Machine-learning estimates, not calculations

tetragonal dizirconium silicide (001) on a tetragonal zinc fluoride (100) substrate by estimated r2SCAN+rVV10 (remark: this method failed a lab check: work of separation) => work of separation 2.8 J/m^2
rock-salt ThGe(100) on a cubic Mo3Ga(100) substrate by estimated r2SCAN+rVV10 => work of separation 2.92 J/m^2
Pm-3m ZrRu(100) on P63mc CdS(11-20) by estimated r2SCAN+rVV10 (remark: this method failed a lab check: work of separation) => work of separation 2.45 J/m^2
tetragonal dimolybdenum nitride (001) on a cubic LaPd3(100) substrate by estimated r2SCAN+rVV10 => work of separation 3.46 J/m^2
rhombohedral NaScO2(10-14) on a cubic gallium nitride (110) substrate by estimated r2SCAN+rVV10 => work of separation 1.69 J/m^2
strontium(111)/scandium disilicate (110) (thortveitite type) by estimated r2SCAN+rVV10 (remark: this method failed a lab check: a work of adhesion's change between two substrates) => work of separation 0.78 J/m^2
P4/mmm TiAl(110) on Pnma TiB(101) by estimated r2SCAN+rVV10 => work of separation 3.86 J/m^2
I41/amd Sn(101) on Fm-3m Al(111) by estimated r2SCAN+rVV10 => work of separation 1.22 J/m^2
tetragonal Nb3Si2(100) on an ε-Cu15Si4(100) substrate by estimated r2SCAN+rVV10 => work of separation 3.82 J/m^2
trirutile magnesium antimonate (001) on a tetragonal AgLaOS(001) substrate by estimated r2SCAN+rVV10 => work of separation 1.04 J/m^2
Pm-3m ZrRu(100) on P63/mmc Be(0001) by estimated r2SCAN+rVV10 => work of separation 4.28 J/m^2
P6/mmm YB2(11-20) on I41/a CaWO4(112) by estimated r2SCAN+rVV10 (remark: this method failed a lab check: work of separation) => work of separation 1.14 J/m^2
high-temperature barium germanate (001) on a rhombohedral cesium oxide (0001) substrate by estimated r2SCAN+rVV10 => work of separation 0.28 J/m^2
cubic SrHg(100) on a hexagonal niobium nitride (10-11) substrate by estimated r2SCAN+rVV10 => work of separation 2.18 J/m^2
P63/mmc Co(10-11) on Pm-3m SmRh(111) by estimated r2SCAN+rVV10 => work of separation 3.28 J/m^2
tetragonal TiAlN2(001) [rock salt (100)] on an orthorhombic LaRh(010) substrate by estimated r2SCAN+rVV10 => work of separation 2.11 J/m^2